According to ML-r²SCAN, Rb<sub>2</sub>Pt(CN)<sub>4</sub> (P-3) has a vibrational free energy at 600 K of -79 meV per atom.

At the ML-r2SCAN+U level, Ra2CrWO6 (I4/mmm) shows a vibrational free energy at 600 K of -90 meV per atom.

At the ML-r²SCAN level, ordered Mg<sub>0.5</sub>Zn<sub>0.5</sub>O (Pmc2<sub>1</sub>) shows a vibrational free energy at 600 K of -40 meV per atom.

At the ML-r²SCAN level, chalcopyrite BeGeP<sub>2</sub> shows a vibrational free energy at 600 K of -49 meV per atom.

According to ML-r2SCAN+rVV10, SbMnSe<sub>2</sub>Br (Pnma) has a vibrational free energy at 600 K of -208 meV per atom.

According to ML-r²SCAN, Sr<sub>2</sub>Mg<sub>2</sub>SbPCl<sub>2</sub> (C2/c) has a vibrational free energy at 600 K of -166 meV per atom.

At the ML-r2SCAN+rVV10 level, SmSbTe<sub>3</sub> (Pnma) shows a vibrational free energy at 600 K of -245 meV per atom.

According to ML-r2SCAN+rVV10, CsInCl<sub>4</sub> (C2/c) has a vibrational free energy at 600 K of -221 meV per atom.

At the ML-r²SCAN level, LaYCu<sub>2</sub>O<sub>2</sub>Te<sub>2</sub> (P4mm) shows a vibrational free energy at 600 K of -169 meV per atom.

According to ML-r²SCAN, NaAlC<sub>7</sub> (Pnma) has a vibrational free energy at 600 K of 60 meV per atom.

According to ML-r²SCAN, orthorhombic AgGaS<sub>2</sub> has a vibrational free energy at 600 K of -157 meV per atom.

At the ML-r²SCAN level, Sc<sub>2</sub>(TeO<sub>3</sub>)<sub>3</sub> (P2<sub>1</sub>/c) shows a vibrational free energy at 600 K of -58 meV per atom.

At the ML-r²SCAN level, cubic Ba2HfSnTe6 (Fm-3m) shows a vibrational free energy at 600 K of -271 meV per atom.

At the ML-r²SCAN level, SrAu<sub>2</sub>O<sub>4</sub> (I4<sub>1</sub>/a) shows a vibrational free energy at 600 K of -71 meV per atom.

According to ML-r²SCAN, TiRuPtPd (F-43m) has a vibrational free energy at 600 K of -155 meV per atom.

At the ML-r²SCAN level, Ti<sub>4</sub>Ca<sub>2</sub>O (Fd-3m) shows a vibrational free energy at 600 K of -116 meV per atom.

According to ML-r2SCAN+rVV10, YIn<sub>3</sub>Se<sub>2</sub>S (Cm) has a vibrational free energy at 600 K of -234 meV per atom.

According to ML-r²SCAN, TlClO4 (Pnma) has a vibrational free energy at 600 K of -97 meV per atom.

According to ML-r2SCAN+U, Mn8NbV8Sb7O48 (Cm) has a vibrational free energy at 600 K of -37 meV per atom.

According to ML-r²SCAN, Ta<sub>4</sub>Ge<sub>6</sub>Bi<sub>2</sub>Pt<sub>5</sub> (P2<sub>1</sub>/c) has a vibrational free energy at 600 K of -177 meV per atom.

According to ML-r2SCAN+U+rVV10, MoCl3 (P-31c) has a vibrational free energy at 600 K of -140 meV per atom.

According to ML-r2SCAN+rVV10, Rb<sub>9</sub>Ta<sub>3</sub>Se<sub>8</sub>S<sub>4</sub> (Cmc2<sub>1</sub>) has a vibrational free energy at 600 K of -229 meV per atom.

At the ML-r²SCAN level, tetragonal NaBiPd2O4 (P4/nmm) shows a vibrational free energy at 600 K of -72 meV per atom.

At the ML-r²SCAN level, Zr4O (Cmce) shows a vibrational free energy at 600 K of -126 meV per atom.

At the ML-r²SCAN level, FrAlF<sub>4</sub> (P-62m) shows a vibrational free energy at 600 K of -99 meV per atom.

At the ML-r²SCAN level, ordered Mg<sub>0.5</sub>Cd<sub>0.5</sub>Te (Pna2<sub>1</sub>) shows a vibrational free energy at 600 K of -217 meV per atom.

At the ML-r2SCAN+rVV10 level, Cd<sub>3</sub>B<sub>2</sub>Se<sub>6</sub> (C2/m) shows a vibrational free energy at 600 K of -168 meV per atom.

At the ML-r²SCAN level, MnIr2Rh2Se8 (C2/m) shows a vibrational free energy at 600 K of -155 meV per atom.

At the ML-r²SCAN level, BaU<sub>7</sub>O<sub>9</sub> (P-3m1) shows a vibrational free energy at 600 K of -121 meV per atom.

At the ML-r²SCAN level, TiO(NO<sub>3</sub>)<sub>2</sub> (P-3) shows a vibrational free energy at 600 K of 0 meV per atom.

According to ML-r2SCAN+rVV10, Ag3TaSe3Te (R3m) has a vibrational free energy at 600 K of -219 meV per atom.

At the ML-r²SCAN level, CaP<sub>2</sub> (I4<sub>1</sub>22) shows a vibrational free energy at 600 K of -112 meV per atom.